# Values estimated by a neural network for materials that may not exist

According to ML-r²SCAN+rVV10, Tl2ThSnTe4 [P2/m] has an energy separation ΔE to the next valence band of 0.831 eV.